Estimates for ideal, clean interfaces

Compound & Theory & Remark & Work of separation [J m-2] \\
\hline
Fm-3m CaF2(110) on Cmc21 Bi2GeO5(100) & estimated r²SCAN+rVV10 & - & 0.9 \\
orthorhombic YGe(001)/rutile IrO₂(101) junction & estimated r²SCAN+rVV10 & - & 3.2 \\
tetragonal Nb₃Si₂(111)/tetragonal CuMnAs(001) junction & estimated r²SCAN+rVV10 & - & 3.5 \\
cubic CoAl(110)/cubic PdCu₃(100) junction & estimated r²SCAN+rVV10 & - & 3.6 \\
tetragonal Ba₂ZnN₂(001)/trigonal MgAl₂C₂(0001) junction & estimated r²SCAN+rVV10 & - & 1.1 \\
wurtz-stannite Cu₂ZnSiS₄(010)/trigonal CaO₂H₂(0001) junction & estimated r²SCAN+rVV10 & - & 0.3 \\
Ga(010) in contact with B-terminated MgB₂(0001) & estimated r²SCAN+rVV10 & this method has passed no lab check, and failed one on pairs that react & 3.2 \\
orthorhombic Pt₃Ge₂(100)/trigonal Co₂AlSi₂(0001) junction & estimated r²SCAN+rVV10 & - & 3.4 \\
fcc Pd(110)/hexagonal Nb₂AlC(101̄0) junction & estimated r²SCAN+rVV10 & - & 3.7 \\
monoclinic HfS₃(001)/cubic Y₂O₃(110) junction & estimated r²SCAN+rVV10 & - & 0.6 \\
monoclinic TaSe₃(102̄)/C15 YNi₂(110) junction & estimated r²SCAN+rVV10 & - & 2.3 \\
orthorhombic Ta₅B₆(010)/orthorhombic Ti₉Se₂(010) junction & estimated r²SCAN+rVV10 & - & 3.6 \\
bcc Nb(100)/trigonal Er₂O₂Se(011̄1) junction & estimated r²SCAN+rVV10 & this method failed a lab check: work of separation & 1.8 \\
cubic LaCd(110)/C40 NbGe₂(101̄0) junction & estimated r²SCAN+rVV10 & - & 2.6 \\
orthorhombic CrB(010)/hexagonal BeO(101̄0) junction & estimated r²SCAN+rVV10 & this method failed a lab check: work of separation & 1.3 \\
Rh(111) on Ca-ended CaTiO3(010) (orthorhombic perovskite structure) & estimated r²SCAN+rVV10 & this method failed a lab check: a work of adhesion's change between two substrates & 1.2 \\
tetragonal TiAl₃(001)/tetragonal LiOH(001) junction & estimated r²SCAN+rVV10 & this method failed a lab check: work of separation & 0.5 \\
cubic FeNi₃(110)/rhombohedral RbHoS₂(101̄4) junction & estimated r²SCAN+rVV10 & this method failed a lab check: work of separation & 1.6 \\
orthorhombic Mo₂C(111)/orthorhombic PtGe₂(010) junction & estimated r²SCAN+rVV10 & - & 3.1 \\
cubic TiN(100)/monoclinic TiO(201) junction & estimated r²SCAN+rVV10 & - & 2.2 \\
I41md TaAs(001) on P41212 SiO2(001) & estimated r²SCAN+rVV10 & this method failed a lab check: work of separation & 1.4 \\
orthorhombic ZrPtGe(001)/fcc Ni(100) junction & estimated r²SCAN+rVV10 & - & 4 \\
bcc Cs(110)/trigonal HfTe₂(0001) junction & estimated r²SCAN+rVV10 & - & 0.8 \\
rhombohedral ScAlCO(011̄2)/olivine-type Ca₂GeO₄(100) junction & estimated r²SCAN+rVV10 & - & 1.1 \\
hexagonal TaS₂(0001)/monoclinic NbSb₂(201̄) junction & estimated r²SCAN+rVV10 & - & 0.6 \\
La(001) in contact with TiAl-terminated Ti₃AlC(111) & estimated r²SCAN+rVV10 & this method has passed no lab check, and failed one on pairs that react & 2.5 \\
P21/m Ta2Se3(10-1) on F-43m GaAs(110) & estimated r²SCAN+rVV10 & this method failed a lab check: work of separation & 0.3 \\
orthorhombic CaTiO₃(100)/cubic InAs(110) junction & estimated r²SCAN+rVV10 & - & 0.4 \\
tetragonal Nb₄O₅(100)/cubic RuAl(110) junction & estimated r²SCAN+rVV10 & - & 3.7 \\
α-V₃S(110)/trigonal Ti₆O(0001) junction & estimated r²SCAN+rVV10 & - & 4 \\
Re(0001) in contact with Bi₂O₃(1̄01) & estimated r²SCAN+rVV10 & this method failed a lab check: a work of adhesion's change between two substrates & 1.6 \\
Fd-3m LaPt2(111) on Pnma SrCaGe(001) & estimated r²SCAN+rVV10 & this method failed a lab check: work of separation & 1.8 \\